Estimates for ideal, clean interfaces

When the Ti(0001)/VSi2(11−21) interface is calculated with surrogate r2SCAN+rVV10 (remark: this method has passed no lab check, and failed one on pairs that react), the work of interfacial separation per unit area is 4.54 J/m².
When P-3m1 AgScSe2(10-12) deposited on Fm-3m Na2S(111) is calculated with surrogate r2SCAN+rVV10, the interface separation energy is 0.45 J/m².
We ran surrogate r2SCAN+rVV10 on Im-3m Li(100) deposited on Pnma Sr3GeO(010) (remark: this method failed a lab check: work of separation) and found that its interface separation energy is 1.03 J/m².
When the Hf(0001)/SrO-ended SrTiO3(001) interface is calculated with surrogate r2SCAN+rVV10 (remark: this method failed a lab check: a work of adhesion's change between two substrates), the work of interfacial separation per unit area is 1.53 J/m².